ML estimates for real and hypothetical materials

an ML model of a dielectric-dependent hybrid + SOC run on LaInO₃–La₀.₅Bi₀.₅Sc₀.₅Lu₀.₅O₃ heterointerface, (001) orientation, at the in-plane lattice constant of SrZrO₃ (remark: this method failed a lab check) finished: electron barrier from the first layer into the second = -0.3 eV
an ML model of a dielectric-dependent hybrid + SOC run on BaSnO₃–BaHf₀.₂₅Ti₀.₇₅O₃ heterointerface, (001) orientation, at the in-plane lattice constant of KSbO₃ (remark: this method failed a lab check) finished: electron barrier from the first layer into the second = 0.3 eV
an ML model of a dielectric-dependent hybrid + SOC run on La₀.₅Bi₀.₅LuO₃–KNb₀.₇₅Sb₀.₂₅O₃ heterointerface, (001) orientation, at the in-plane lattice constant of SrTiO₃ (remark: this method failed a lab check) finished: electron barrier from the first layer into the second = -1.9 eV
an ML model of a dielectric-dependent hybrid + SOC run on β-Al₀.₅In₀.₂₅Ga₁.₂₅O₃–β-Al₁.₅In₀.₅O₃ heterointerface, (010) orientation, at the in-plane lattice constant of β-Al₁.₅In₀.₂₅Ga₀.₂₅O₃ (remark: this method failed a lab check) finished: electron barrier from the first layer into the second = 0.6 eV
an ML model of a dielectric-dependent hybrid + SOC run on β-Al₀.₅In₀.₂₅Ga₁.₂₅O₃–β-Al₀.₇₅Ga₁.₂₅O₃ heterointerface, (2̄01) orientation, at the in-plane lattice constant of β-AlIn₀.₂₅Ga₀.₇₅O₃ (remark: this method failed a lab check) finished: electron barrier from the first layer into the second = 0.3 eV
an ML model of a dielectric-dependent hybrid + SOC run on BiScO₃–K₀.₅Na₀.₅NbO₃ heterointerface, (001) orientation, at the in-plane lattice constant of K₀.₅Ag₀.₅NbO₃ (remark: this method failed a lab check) finished: electron barrier from the first layer into the second = -1.2 eV
an ML model of a dielectric-dependent hybrid + SOC run on β-Ga2O3/β-Al0.75In0.5Ga0.75O3 on β-Al0.5In0.25Ga1.25O3(−201) (remark: this method failed a lab check) finished: electron barrier from the first layer into the second = 0.3 eV
an ML model of a dielectric-dependent hybrid + SOC run on β-AlGaO₃–β-Al₀.₇₅In₀.₅Ga₀.₇₅O₃ heterointerface, (010) orientation, at the in-plane lattice constant of β-Ga₂O₃ (remark: this method failed a lab check) finished: electron barrier from the first layer into the second = -1.1 eV
an ML model of a dielectric-dependent hybrid + SOC run on Ba₀.₅Sr₀.₅ZrO₃–La₀.₅Y₀.₅LuO₃ heterointerface, (001) orientation, at the in-plane lattice constant of KSbO₃ (remark: this method failed a lab check) finished: electron barrier from the first layer into the second = 1.9 eV
an ML model of a dielectric-dependent hybrid + SOC run on NaSbO₃–NaTa₀.₅Sb₀.₅O₃ heterointerface, (001) orientation, at the in-plane lattice constant of NaNbO₃ (remark: this method failed a lab check) finished: electron barrier from the first layer into the second = 2.0 eV
an ML model of a dielectric-dependent hybrid + SOC run on SrHfO₃–K₀.₅Na₀.₅SbO₃ heterointerface, (001) orientation, at the in-plane lattice constant of PrScO₃ (remark: this method failed a lab check) finished: electron barrier from the first layer into the second = -4.0 eV
an ML model of a dielectric-dependent hybrid + SOC run on LaGaO₃–LaAl₀.₂₅Sc₀.₇₅O₃ heterointerface, (001) orientation, at the in-plane lattice constant of KNbO₃ (remark: this method failed a lab check) finished: electron barrier from the first layer into the second = 0.8 eV
an ML model of a dielectric-dependent hybrid + SOC run on β-Al₀.₇₅In₀.₂₅GaO₃–β-Al₁.₅In₀.₅O₃ heterointerface, (2̄01) orientation, at the in-plane lattice constant of β-Al₁.₂₅In₀.₅Ga₀.₂₅O₃ (remark: this method failed a lab check) finished: electron barrier from the first layer into the second = 0.5 eV
an ML model of a dielectric-dependent hybrid + SOC run on β-Al₀.₅In₀.₅GaO₃–β-Ga₂O₃ heterointerface, (2̄01) orientation, at the in-plane lattice constant of β-In₀.₂₅Ga₁.₇₅O₃ (remark: this method failed a lab check) finished: electron barrier from the first layer into the second = -0.2 eV
an ML model of a dielectric-dependent hybrid + SOC run on β-Al1.5In0.5O3/β-Al1.25In0.5Ga0.25O3 on β-Al0.25Ga1.75O3(−201) (remark: this method failed a lab check) finished: electron barrier from the first layer into the second = -0.4 eV
an ML model of a dielectric-dependent hybrid + SOC run on Sr₀.₅Pb₀.₅Zr₀.₇₅Hf₀.₂₅O₃–SrTiO₃ heterointerface, (001) orientation, at the in-plane lattice constant of K₀.₅Na₀.₅TaO₃ (remark: this method failed a lab check) finished: electron barrier from the first layer into the second = -1.2 eV